# Properties predicted by machine learning for possibly hypothetical materials (not simulated directly)

We ran ML-r2SCAN meta-GGA on SnAu<sub>3</sub>Ba<sub>2</sub>Ge<sub>4</sub> [P-4m2] and found that its enthalpy of formation is -0.5 eV atom⁻¹.
When CdMnSO [Pm] is calculated with ML-DFT (PBEsol), the incompressibility is 71 GPa.
When amorphous Mg33Te67 is calculated with ML-r²SCAN with HSE06's shift (remark: a learned potential made the glass; this method failed a lab check), the predicted Tauc-plot optical bandgap is 1.5 eV.
We ran an ML model of a dielectric-dependent hybrid + SOC on Ba0.5Pb0.5SnO3/BiYO3 on PrScO3(001) (remark: this method failed a lab check) and found that its CBO (BiYO<sub>3</sub> relative to Ba<sub>0.5</sub>Pb<sub>0.5</sub>SnO<sub>3</sub>) is 1.6 eV.